{"compound": "MnPd4 intermetallic", "space_group": "Fmmm", "system": "(001) slab", "method": "ML-RPBE", "adsorption energy of O by RPBE [eV]": 1.21}
{"compound": "Ge7IrO16", "space_group": "C2/m", "system": "(001) surface", "method": "ML-RPBE", "adsorption energy of H by RPBE [eV]": -0.64}
{"compound": "yttrium tungsten telluride (Y6WTe5)", "space_group": "C2/m", "system": "(10-1) slab", "method": "ML-r2SCAN", "adsorption energy of HCOO by r2SCAN [eV]": -3.33}
{"compound": "Sc4PtGa3 intermetallic", "space_group": "I4/mmm", "system": "(301) slab", "method": "ML-r2SCAN", "adsorption energy of H by r2SCAN [eV]": -0.97}
{"compound": "SnGe3S4", "space_group": "R3m", "system": "(11-20) surface", "method": "ML-r2SCAN", "adsorption energy of OOH by r2SCAN [eV]": 3.66}
{"compound": "(0001) Al12Si4C13 surface", "space_group": "R-3m", "method": "ML-RPBE", "adsorption energy of CO by RPBE [eV]": -0.45}
{"compound": "(110) In2SiTe surface", "space_group": "I-42d", "method": "an ML model of the study of adsorption in HSE06 (starting from r2SCAN's structures)", "adsorption energy of H by HSE06 [eV]": -0.12}
{"compound": "La8CoNi7Ge5As3", "space_group": "P-3c1", "system": "(10-10) surface", "method": "ML-RPBE", "adsorption energy of H by RPBE [eV]": -0.56}